Surrogate-model predictions

Aea2 Si2CN4(100) on Fm-3m NaH(100); ML-estimated r²SCAN+rVV10; work of interfacial separation: 1.25 J m-2
Fm-3m TiN(100) on C2/m BaBiO3(10-1); ML-estimated r²SCAN+rVV10 (remark: this method failed a lab check: work of separation); work of interfacial separation: 2.81 J m-2
cubic Ir(111)/tetragonal Ti₂N(111) junction; ML-estimated r²SCAN+rVV10; work of interfacial separation: 5.61 J m-2
cubic YMg(100)/cubic MgAg(110) junction; ML-estimated r²SCAN+rVV10; work of interfacial separation: 1.93 J m-2
bcc Li(111)/fcc Ni(100) junction; ML-estimated r²SCAN+rVV10; work of interfacial separation: 2.71 J m-2
I4/mcm CoSn2(110) on P6/mmm ThIr5(0001); ML-estimated r²SCAN+rVV10; work of interfacial separation: 4.26 J m-2
hexagonal BaAg₅(101̄0)/chalcopyrite AgAlTe₂(110) junction; ML-estimated r²SCAN+rVV10 (remark: this method failed a lab check: work of separation); work of interfacial separation: 1.25 J m-2
Pu2C3-type Y₂C₃(110)/β-PbF₂(110) junction; ML-estimated r²SCAN+rVV10 (remark: this method failed a lab check: work of separation); work of interfacial separation: 2.43 J m-2
rhombohedral LiPb(112̄0)/tetragonal PbTiO₃(100) junction; ML-estimated r²SCAN+rVV10 (remark: this method failed a lab check: work of separation); work of interfacial separation: 1.33 J m-2
C15 YRh₂(110)/cubic RuAl(110) junction; ML-estimated r²SCAN+rVV10; work of interfacial separation: 4 J m-2
orthorhombic Pd₃Te₂(021)/hcp Tl(101̄0) junction; ML-estimated r²SCAN+rVV10; work of interfacial separation: 1.42 J m-2
Pnnm NiSb2(101) on I4/mmm Sr3Ti2O7(001); ML-estimated r²SCAN+rVV10 (remark: this method failed a lab check: work of separation); work of interfacial separation: 0.53 J m-2
hexagonal Ni₃N(112̄1)/monoclinic As₂Te₃(001) junction; ML-estimated r²SCAN+rVV10 (remark: this method failed a lab check: work of separation); work of interfacial separation: 1.88 J m-2
Fm-3m Au(111) on Fm-3m GeTe(111); ML-estimated r²SCAN+rVV10 (remark: this method failed a lab check: work of separation); work of interfacial separation: 0.95 J m-2
R-3m LaCuO2(11-20) on P63/mmc SrAgP(10-12); ML-estimated r²SCAN+rVV10; work of interfacial separation: 0.94 J m-2
P63/mmc Ti(0001) on Pnma Sn2S3(101); ML-estimated r²SCAN+rVV10 (remark: this method failed a lab check: work of separation); work of interfacial separation: 2.5 J m-2
cubic Ni₃Ge(100)/orthorhombic SrZrO₃(010) junction; ML-estimated r²SCAN+rVV10 (remark: this method failed a lab check: work of separation); work of interfacial separation: 2.28 J m-2
bcc Ta(110)/cubic NiAl(110) junction; ML-estimated r²SCAN+rVV10; work of interfacial separation: 4.33 J m-2
cubic CoGa(110)/orthorhombic SrSnO₃(001) junction; ML-estimated r²SCAN+rVV10 (remark: this method failed a lab check: work of separation); work of interfacial separation: 1.55 J m-2
cubic ZrB₁₂(100)/pyrochlore Bi₂Ir₂O₇(100) junction; ML-estimated r²SCAN+rVV10; work of interfacial separation: 2.71 J m-2
monoclinic Nb₂O₅(100)/trigonal CaMg₂N₂(0001) junction; ML-estimated r²SCAN+rVV10; work of interfacial separation: 1.11 J m-2
cubic LuRh₂(110)/hexagonal Ti(0001) junction; ML-estimated r²SCAN+rVV10; work of interfacial separation: 5.16 J m-2
film of Tl(0001) on Nb₂O₅(100); ML-estimated r²SCAN+rVV10 (remark: this method failed a lab check: a work of adhesion's change between two substrates); work of separation (WoS): 0.55 J m-2
Pm-3m HoTl(110) on P4/mmm PdHg(110); ML-estimated r²SCAN+rVV10; work of interfacial separation: 2.19 J m-2
cubic HoTe(100)/orthorhombic SiSe₂(010) junction; ML-estimated r²SCAN+rVV10 (remark: this method failed a lab check: work of separation); work of interfacial separation: 0.62 J m-2
orthorhombic Pd₂B(110)/cubic CoGa(111) junction; ML-estimated r²SCAN+rVV10; work of interfacial separation: 3.39 J m-2
hexagonal Si₃N₄(101̄0)/monoclinic LaTaO₄(001) junction; ML-estimated r²SCAN+rVV10; work of interfacial separation: 2.75 J m-2
hexagonal Mo₂GaC(0001)/413 MAX phase AlTi₄N₃(0001) junction; ML-estimated r²SCAN+rVV10; work of interfacial separation: 6.42 J m-2
tetragonal Nb₅Te₄(110)/orthorhombic LaRh(001) junction; ML-estimated r²SCAN+rVV10; work of interfacial separation: 1.33 J m-2
chalcopyrite CuBS₂(101)/wolframite InNbO₄(110) junction; ML-estimated r²SCAN+rVV10; work of interfacial separation: 0.96 J m-2
tetragonal Ni₂B(110)/cubic LaPb₃(100) junction; ML-estimated r²SCAN+rVV10; work of interfacial separation: 2.97 J m-2
tetragonal YSi₂(001)/rhombohedral Ni₃S₂(101̄1) junction; ML-estimated r²SCAN+rVV10; work of interfacial separation: 2.18 J m-2